Calculated results with some random noise added

{"compound": "o-hafnium oxide", "space_group": "Pca2₁, no. 29", "system": "Si-for-Hf substitution paired with a Ti-for-Hf substitution", "method": "approximate hybrid DFT (HSE06)", "pair binding energy (Si_Hf⁰ + Ti_Hf⁻¹ -> (Si_Hf-Ti_Hf)⁻¹, energy released on pairing) [eV]": 0.31}
{"compound": "wurtzite zinc oxide", "system": "F-for-O substitution paired with interstitial H", "method": "approximate hybrid DFT (HSE06)", "pair binding energy (Fermi level at the conduction band minimum, energy released on pairing) [eV]": -0.41}
{"compound": "diamond cubic silicon", "system": "substitutional As paired with interstitial F", "method": "approximate hybrid DFT (HSE06)", "pair binding energy (Fermi level at the conduction band minimum, energy released on pairing) [eV]": 0.91}
{"compound": "sphalerite (zinc sulfide)", "system": "Cl-for-S substitution paired with a Cl-for-S substitution", "method": "approximate hybrid DFT (HSE06)", "pair binding energy (Fermi level at the valence band maximum, energy released on pairing) [eV]": -0.29}
{"compound": "3C-silicon carbide", "space_group": "F4̄3m, no. 216", "system": "B-for-Si substitution paired with a C-on-Si antisite", "method": "approximate hybrid DFT (HSE06)", "pair binding energy (B_Si⁻¹ + C_Si⁰ -> (B_Si-C_Si)⁻¹, energy released on pairing) [eV]": -0.22}
{"compound": "monoclinic ZrO2", "space_group": "P21/c", "system": "La on Zr's site next to N on O's site", "method": "approximate hybrid DFT (HSE06)", "pair binding energy (La_Zr⁻¹ + N_O⁺² -> (La_Zr-N_O)⁺¹, energy released on pairing) [eV]": 0.69}
{"compound": "β-Ga2O3", "space_group": "C2/m", "system": "S on O's site next to a vacancy of Ga", "method": "approximate hybrid DFT (HSE06)", "remark": "S_O–v_Ga can rearrange into a lower defect; v_Ga can rearrange into a lower defect", "pair binding energy (Fermi level at the conduction band minimum, energy released on pairing) [eV]": 0.48}
{"compound": "HfZrO₄ (HZO)", "space_group": "Pc, no. 7", "system": "La-for-Hf substitution paired with an O vacancy, an ordered alloy", "method": "approximate hybrid DFT (HSE06)", "pair binding energy (neutral pair from neutral constituents, energy released on pairing) [eV]": 4.55}
{"compound": "ZB gallium arsenide", "system": "As-on-Ga antisite paired with an As-on-Ga antisite", "method": "approximate hybrid DFT (HSE06)", "remark": "the host may rearrange around As_Ga–As_Ga(0)", "pair binding energy (Fermi level at the conduction band minimum, energy released on pairing) [eV]": 0.32}
{"compound": "A-type lanthanum oxide", "system": "Hf-for-La substitution paired with interstitial O", "method": "approximate hybrid DFT (HSE06)", "pair binding energy (Fermi level in the middle of the gap, energy released on pairing) [eV]": 0.71}
{"compound": "α-quartz silica", "system": "B-for-Si substitution paired with a C-for-O substitution", "method": "approximate hybrid DFT (HSE06)", "remark": "B_Si–C_O(-3) has rearranged away from the named sites; B_Si–C_O(-3) may not be converged", "pair binding energy (B_Si⁻¹ + C_O⁻² -> (B_Si-C_O)⁻³, energy released on pairing) [eV]": -1.31}
{"compound": "α-alumina", "system": "C-for-O substitution paired with a F-for-O substitution", "method": "approximate hybrid DFT (HSE06)", "remark": "C_O–F_O(-1) has rearranged away from the named sites", "pair binding energy (C_O⁻² + F_O⁺¹ -> (C_O-F_O)⁻¹, energy released on pairing) [eV]": 1.5}